Learned estimates of DFT results for real and hypothetical materials (not calculations)

orthorhombic Rb2MgO2 in Pbcn was studied in ML-r2SCAN, where its RI equals 1.7.
tetragonal TaFeAl5 in P4/mmm was studied in ML-r2SCAN, where its 633 nm reflectance equals 52 %.
Within ML-r2SCAN, rhombohedral La3Rh2Zn in R-3c (remark: probably metallic, and in good metals electrons carry most of the heat) is found to have a κ_min of 0.39 W/mK.
orthorhombic ThRh in Cmcm was studied in ML-r2SCAN, where its reflectivity at the dip equals 49 %.